monoclinic LaMoN3 (space group C2/c), Mo-on-La antisite defect | ML-r2SCAN with HSE06 band edges (remark: further charges may be stable) | (0/+1) CTL above the VBM: 2.10 eV